ML-r²SCAN gives RbGa₃V₆O₂₀ (space group R3m) an estimated band gap of 3.21 eV.
ML-HSE06+SOC gives the SiGe (53.125% Ge)/SiGe (75% Ge) heterojunction, (001) orientation, at the in-plane lattice constant of Si₀.₂₁₈₇₅Ge₀.₇₈₁₂₅ (remark: this method failed a lab check) an electron barrier from the first layer into the second of 0.23 eV.
ML-r2SCAN+rVV10 with HSE06 band edges predicts that the Pnma Sn₂S₃ (001)/Ia3̄ Tm₂O₃ (110) heterointerface (remark: 4f levels left out) has a valence offset (film less substrate) of 2.16 eV.
ML-r2SCAN+rVV10 predicts that the (011̄) face of TlCu₃Al₆SiTe₁₃ (space group P1) has a surface energy of 0.44 J/m².
ML-r²SCAN gives the (021) face of NbTe₂ (niobium ditelluride) (space group Cmce) a work function of 5.09 eV.
ML-r2SCAN+U predicts that CaW₃₁O₄₈ (space group C2) has a bulk modulus of 197 GPa.
ML-r²SCAN gives PtBi₂ (platinum dibismuthide) (space group Pnnm) a plasma frequency of 4.32 eV.
ML-r²SCAN gives the (113) face of Ir₁₂Pt₃Al (space group P4/mmm) a surface energy of 2.33 J/m².